Surrogate-model predictions

| compound | space group | system | method | result |
|---|---|---|---|---|
| monoclinic ZrO2 | P21/c | Te atom occupying an O site next to a W atom occupying a Zr site | ML-predicted HSE06 | fixed-charge binding energy for Te_O(-1) + W_Zr(-1) → Te_O–W_Zr(-2) 1.2 eV |
| m-HfO2 | - | Nb_Hf-Nb_Hf complex | ML-predicted HSE06 | binding energy associated with Nb_Hf(-1) + Nb_Hf(-1) → Nb_Hf–Nb_Hf(-2) -0.09 eV |
| beta-Ga2O3 | C2/m | F atom occupying an O site next to an extra, interstitial Mn atom | ML-HSE06 | pair binding energy (F_O(+1) + Mn_i(+3) → F_O–Mn_i(+4)) -1.16 eV |
| α-quartz SiO2 | - | substitutional Br on the O site in the first coordination shell of one Fe atom in place of a host Si atom | surrogate HSE06 | binding energy of the neutral pair 5.58 eV |
| 4H-SiC | - | In occupying one C site directly beside a single Pt atom replacing C | ML-estimated HSE06 | binding energy (positive if they attract) (Fermi level at the valence band's top) 0.04 eV |
| alpha-Al2O3 | - | Ag on Al's site next to N on O's site | surrogate HSE06 | binding energy (positive if they attract) (Ag_Al(0) + N_O(+3) → Ag_Al–N_O(+3)) 2.83 eV |
| wurtzite AlN | - | nearest-neighbour configuration of one P atom in place of a host Al atom and an interstitial O atom | ML-HSE06 | neutral binding energy 4.54 eV |
| Hf0.5Zr0.5O2 in hafnia's polar orthorhombic form, with Hf and Zr in alternate (001) planes | - | single Sr atom replacing Hf directly beside Fe at an interstitial site | surrogate HSE06 | binding energy (positive if they attract) (Sr_Hf(-2) + Fe_i(-1) → Sr_Hf–Fe_i(-3)) 0.17 eV |